A machine-learned model estimated all of the following values to approximate the stated functional; they are not calculations or measurements. Some random noise has been added.

The predicted binding energy (positive if they attract) (between neutral defects) for a S-on-Ge substitution next to a Ni interstitial defect in zinc-blende Si0.5Ge0.5 (F-43m, chemically ordered alloy), using ML-predicted HSE06 hybrid DFT, is 0.9 eV.
Applied to a Si vacancy complexed with a Br substitutional in Si, ML-predicted HSE06 hybrid DFT gives the binding energy (neutral defects, positive means attraction) as 3.3 eV.
Entry for the Cr_i defect attached to the vacancy-dopant cluster SbV in diamond cubic Si (Fd-3m) (remark: all defects neutral): ML-predicted HSE06 hybrid DFT interstitial trapping energy = about 2.2 eV.
The ML-predicted r2SCAN+rVV10 data give the relaxed work of separation (impurity left on the energetically preferred surface) for an overlayer of W(110) on rutile-type IrO2(100) with an amount of Cr equivalent to 1/2 ML at the buried interface (remark: this method has passed no lab check, and failed one on pairs that react) as 4.1 J/m^2.
The predicted pairing energy (neutral pair from neutral constituents, positive means attraction) for interstitial Cr next to interstitial vanadium in rutile GeO2 (P42/mnm), using ML-predicted HSE06 hybrid DFT, is about 0.8 eV.
What does ML-predicted r2SCAN meta-GGA give for the solute segregation energy (energy with the dopant at its preferred interface site less that with it in the semiconductor) of Al substituting for Si at the Si(100) face beneath a layer of HfSn (relaxed from COD 2310242) (remark: an idealized interface)? -1.60 eV.
In this work, the binding energy (neutral pair from neutral constituents, positive if bound) for La on Zn's site next to Zr on Zn's site in zinc-blende ZnS (F-43m) at the ML-predicted HSE06 hybrid DFT level is 0.2 eV.
The ML-predicted r2SCAN+rVV10 number for the film-substrate work of separation (including relaxation, with the impurity remaining on the surface where it is more stable) of HfO2(-111) (baddeleyite type) coated with Pt(111), with 4.6e14 Zr atoms per square centimetre at the boundary (remark: this method failed a lab check: a work of adhesion's change between two substrates) is 2.0 J/m^2.
The short answer is that the ML-predicted r2SCAN meta-GGA interface segregation energy (referenced to the dopant inside the semiconductor, negative if the best interface site attracts it) for a substitutional Ge atom at the interface between BaSi and Si(100) (remark: an idealized interface) is about -0.47 eV.
The predicted total complex binding energy (summed formation energies of the neutral constituents minus that of the neutral cluster) for a vacant site bordered by two B and one P in substitutional positions in Si-I, using ML-predicted HSE06 hybrid DFT, is 2.93 eV.
For the binding energy (positive if they attract) (between neutral defects) for a complex of an interstitial hydrogen atom and a substitutional nickel dopant in diamond-cubic Ge (Fd-3m, No. 227), the ML-predicted HSE06 hybrid DFT value is about 2.0 eV.
The predicted pair binding energy (neutral pair from neutral constituents, isolated defects minus complex) for a Sr dopant on a Zn site paired with a Pd dopant on a Zn site (SrZn–PdZn) in zinc selenide (ZnSe), using ML-predicted HSE06 hybrid DFT, is about 0.87 eV.
Evaluating the relaxed separation energy per unit area for the Ru(0001)/rock salt-type LiF(001) interface after the addition of an amount of Cl equivalent to 3/4 ML (remark: this method failed a lab check: a work of adhesion's change between two substrates) with ML-predicted r2SCAN+rVV10 gives 0.48 J/m^2.
